Q: What does ML-PBE0 give for CaTiO3 [R-3] (remark: without LO-TO splitting)?
A: The highest zone-center phonon frequency is 698 cm-1.

Q: What does ML-r²SCAN+U give for Li6Zn5Mo6W4O36 [P-1] (remark: without LO-TO splitting)?
A: The highest zone-center phonon frequency is 937 cm-1.

Q: What does ML-r2SCAN give for Li3Ag21Se7SF8 [R3] (remark: without LO-TO splitting)?
A: The highest zone-center phonon frequency is 370 cm-1.

Q: What does ML-r2SCAN give for YScZn6 [Pm] (remark: without LO-TO splitting)?
A: The highest zone-center phonon frequency is 228 cm-1.

Task: estimate the ML-r²SCAN+rVV10 result for SrHCl3 [P21/c] (remark: without LO-TO splitting).
Answer: highest zone-center phonon frequency 1772 cm-1

Task: estimate the ML-r²SCAN+U result for BaYMnO4 [Pnma] (remark: without LO-TO splitting).
Answer: highest zone-center phonon frequency 675 cm-1

Task: estimate the ML-r2SCAN result for Ca(HSO3)2·H2O [P-1] (remark: without LO-TO splitting).
Answer: highest zone-center phonon frequency 3527 cm-1

Q: What does ML-r²SCAN+U give for S3B7Ni13Se [P21] (remark: without LO-TO splitting)?
A: The highest zone-center phonon frequency is 806 cm-1.

Task: estimate the ML-r2SCAN result for Hf3Ti2GeO12 [I41/a] (remark: without LO-TO splitting).
Answer: highest zone-center phonon frequency 803 cm-1

Task: estimate the ML-PBEsol+U result for CdZnPtO4 [Imma] (remark: without LO-TO splitting).
Answer: highest zone-center phonon frequency 627 cm-1

Q: What does ML-HSE06 give for SrNb2Se6 [I41/amd] (remark: without LO-TO splitting)?
A: The highest zone-center phonon frequency is 306 cm-1.

Task: estimate the ML-r2SCAN result for YPd3O2(SO3)2Cl [Pmmn] (remark: without LO-TO splitting).
Answer: highest zone-center phonon frequency 1171 cm-1

Task: estimate the ML-r2SCAN result for Hg3Te2F2 [I213] (remark: without LO-TO splitting).
Answer: highest zone-center phonon frequency 236 cm-1

Task: estimate the ML-r²SCAN+U result for Cu2ZnIrO6 [P3221] (remark: without LO-TO splitting).
Answer: highest zone-center phonon frequency 697 cm-1

Task: estimate the ML-PBEsol+U result for KBa7Fe2Hf3Nb3O24 [R3m] (remark: without LO-TO splitting).
Answer: highest zone-center phonon frequency 826 cm-1

Q: What does ML-HSEsol give for Ga3AsP3H3 [Cmc21] (remark: without LO-TO splitting)?
A: The highest zone-center phonon frequency is 2501 cm-1.

Q: What does ML-r²SCAN+U give for Fe3MoO6 [Cm] (remark: without LO-TO splitting)?
A: The highest zone-center phonon frequency is 734 cm-1.

Q: What does ML-r²SCAN+U give for Cs3ZrCl6 [P21/c] (remark: without LO-TO splitting)?
A: The highest zone-center phonon frequency is 291 cm-1.

Q: What does ML-r2SCAN give for Zr3Ti2Zn4Ge2N12 [Pm] (remark: without LO-TO splitting)?
A: The highest zone-center phonon frequency is 776 cm-1.

Task: estimate the ML-r²SCAN+rVV10 result for Sr8ScSb4P3 [P1] (remark: without LO-TO splitting).
Answer: highest zone-center phonon frequency 313 cm-1

Q: What does ML-r2SCAN give for NiCu4TiO(PO4)4 [P4212] (remark: without LO-TO splitting)?
A: The highest zone-center phonon frequency is 1165 cm-1.

Task: estimate the ML-r²SCAN+U result for Ba5Dy8Mn4O21 [I4/m] (remark: without LO-TO splitting).
Answer: highest zone-center phonon frequency 599 cm-1

Task: estimate the ML-r2SCAN result for Ca16YMg14Cu7 [Ibam] (remark: without LO-TO splitting).
Answer: highest zone-center phonon frequency 256 cm-1

Q: What does ML-HSE06 give for CaZn4GeS2O12 [R-3] (remark: without LO-TO splitting)?
A: The highest zone-center phonon frequency is 1043 cm-1.